Neural-network predictions for materials that may not exist (not calculations).

ML-r2SCAN run on Zr26Ti6Te36RhSe2 (space group P-62m) finished: absorption cross section per unit volume of a small sphere in water from 400 to 700 nm = 14 μm²/μm³
ML-r2SCAN run on Y5Sc5Si2Rh12 (space group P42) finished: absorption cross section per unit volume of a small sphere in water from 400 to 700 nm = 19 μm²/μm³
ML-r2SCAN run on Te2MoRh (space group Fm-3m) finished: absorption cross section per unit volume of a small sphere in water from 400 to 700 nm = 11 μm²/μm³
ML-r2SCAN run on Sc2HfAl9 (space group P4/mmm) finished: absorption cross section per unit volume of a small sphere in water from 400 to 700 nm = 11 μm²/μm³
ML-r2SCAN run on Eu6Mg5Pd6 (space group Ibam) finished: absorption cross section per unit volume of a small sphere in water from 400 to 700 nm = 27 μm²/μm³
ML-r2SCAN run on MoPd6Pt2 (space group C2/m) finished: absorption cross section per unit volume of a small sphere in water from 400 to 700 nm = 8.9 μm²/μm³
ML-r2SCAN run on Mg2Ga3Zn4 (space group C2/m) finished: absorption cross section per unit volume of a small sphere in water from 400 to 700 nm = 5.5 μm²/μm³
ML-r2SCAN run on CaPtRhAs2 (space group C2/m) finished: absorption cross section per unit volume of a small sphere in water from 400 to 700 nm = 19 μm²/μm³
ML-r2SCAN+rVV10 run on TiTaTe4 (space group P-3m1) finished: absorption cross section per unit volume of a small sphere in water from 400 to 700 nm = 15 μm²/μm³
ML-r2SCAN run on Ca2Pd3Ga9 (space group Cmcm) finished: absorption cross section per unit volume of a small sphere in water from 400 to 700 nm = 10 μm²/μm³
ML-r2SCAN run on CeRhN2 (space group P4/nmm) finished: absorption cross section per unit volume of a small sphere in water from 400 to 700 nm = 15 μm²/μm³
ML-r2SCAN run on La3In3Co6PdPt2 (space group P63/mmc) finished: absorption cross section per unit volume of a small sphere in water from 400 to 700 nm = 17 μm²/μm³
ML-r2SCAN run on MnRhAl2 (space group P4/mmm) finished: absorption cross section per unit volume of a small sphere in water from 400 to 700 nm = 18 μm²/μm³
ML-r2SCAN run on V13Cr8Mo3 (space group Fm-3m) finished: absorption cross section per unit volume of a small sphere in water from 400 to 700 nm = 8.5 μm²/μm³
ML-r2SCAN+U run on CdScCr2O8 (space group C2/m) finished: absorption cross section per unit volume of a small sphere in water from 400 to 700 nm = 2.5 μm²/μm³
ML-r2SCAN run on CaGaSi2 (space group Immm) finished: absorption cross section per unit volume of a small sphere in water from 400 to 700 nm = 12 μm²/μm³
ML-r2SCAN run on MoNi9Al2 (space group P4/mmm) finished: absorption cross section per unit volume of a small sphere in water from 400 to 700 nm = 11 μm²/μm³
ML-r2SCAN run on HfRhLi (space group Cmcm) finished: absorption cross section per unit volume of a small sphere in water from 400 to 700 nm = 17 μm²/μm³
ML-r2SCAN run on Ni5Se2 (space group C2/c) finished: absorption cross section per unit volume of a small sphere in water from 400 to 700 nm = 19 μm²/μm³
ML-r2SCAN run on SbScRuP2 (space group I-4m2) finished: absorption cross section per unit volume of a small sphere in water from 400 to 700 nm = 12 μm²/μm³
ML-r2SCAN run on Ni5RuAl6 (space group Cmmm) finished: absorption cross section per unit volume of a small sphere in water from 400 to 700 nm = 21 μm²/μm³
ML-r2SCAN run on IrNi2Sb6 (space group P-31m) finished: absorption cross section per unit volume of a small sphere in water from 400 to 700 nm = 8.3 μm²/μm³
ML-r2SCAN run on Mg3In4Pd (space group I4/mmm) finished: absorption cross section per unit volume of a small sphere in water from 400 to 700 nm = 8.9 μm²/μm³
ML-r2SCAN run on Nb9Tc7 (space group P4mm) finished: absorption cross section per unit volume of a small sphere in water from 400 to 700 nm = 8.0 μm²/μm³
ML-r2SCAN run on La6Ni6Ge6Pt8W (space group R-3m) finished: absorption cross section per unit volume of a small sphere in water from 400 to 700 nm = 16 μm²/μm³
ML-r2SCAN run on Ti5MoCo6 (space group Immm) finished: absorption cross section per unit volume of a small sphere in water from 400 to 700 nm = 7.7 μm²/μm³
ML-r2SCAN run on Ba9Hf3Zn3In4Co (space group P3m1) finished: absorption cross section per unit volume of a small sphere in water from 400 to 700 nm = 21 μm²/μm³
ML-r2SCAN run on Hf4Al5Co8Ag15 (space group Immm) finished: absorption cross section per unit volume of a small sphere in water from 400 to 700 nm = 17 μm²/μm³
ML-r2SCAN run on LaZn4B4 (space group P42/n) finished: absorption cross section per unit volume of a small sphere in water from 400 to 700 nm = 13 μm²/μm³
ML-r2SCAN run on HfPtCuZn (space group F-43m) finished: absorption cross section per unit volume of a small sphere in water from 400 to 700 nm = 21 μm²/μm³
ML-r2SCAN run on Ni6PRhAu7 (space group R32) finished: absorption cross section per unit volume of a small sphere in water from 400 to 700 nm = 18 μm²/μm³
ML-r2SCAN run on Sc4ZnIn2Sn (space group Pmm2) finished: absorption cross section per unit volume of a small sphere in water from 400 to 700 nm = 19 μm²/μm³